Machine-learning estimates for known or invented materials.

| Crystal | Space group | Theory | Total (electronic + ionic) dielectric constant |
|---|---|---|---|
| TiCuLaBaO6 | Pma2 | ML-r2SCAN+U, with HSE06's ε∞ | 44 |
| Ni3V2O8 | Pc | ML-r2SCAN+U and HSE06 | 10 |
| Zn8TeSe2S5 | I-4 | ML-r2SCAN | 9 |
| BaGeP2 | P41212 | ML-HSEsol | 16 |